Q: What does ML-r2SCAN+rVV10 with HSE06 band edges give for the MnPt(001)/Nb2O5(100) interface (remark: this method failed a lab check)?
A: The electron barrier height is 0.35 eV.

Q: What does ML-r2SCAN+rVV10 with HSE06 band edges give for the La10Si8O3(10-10)/Bi2Te3(0001) interface (remark: this method failed a lab check)?
A: The electron barrier height is -0.66 eV.

Q: What does ML-r2SCAN+rVV10 with HSE06 band edges give for the Nb21S8(100)/KNO3(11-20) interface (remark: this method failed a lab check)?
A: The electron barrier height is 1.10 eV.

Task: estimate the ML-r2SCAN+rVV10 with HSE06 band edges result for the Ag(100)/BeSe(100) interface (remark: this method failed a lab check).
Answer: electron barrier height 1.88 eV

Q: What does ML-r2SCAN+rVV10 with HSE06 band edges give for the NdSb(100)/AlN(11-20) interface (remark: this method failed a lab check; 4f levels left out)?
A: The electron barrier height is 2.63 eV.

Task: estimate the ML-r2SCAN+rVV10 with HSE06 band edges result for the ZrW2(111)/AlN(11-20) interface, coincidence cell 4 (remark: this method failed a lab check).
Answer: electron barrier height 2.44 eV

Q: What does ML-r2SCAN+rVV10 with HSE06 band edges give for Fm-3m Ag(111) on R3m KNO3(11-20) (remark: this method failed a lab check)?
A: The electron barrier height is 0.94 eV.

Q: What does ML-r2SCAN+rVV10 with HSE06 band edges give for the hexagonal C(0001)/Ca3BN3(110) interface (remark: this method failed a lab check)?
A: The electron barrier height is 1.19 eV.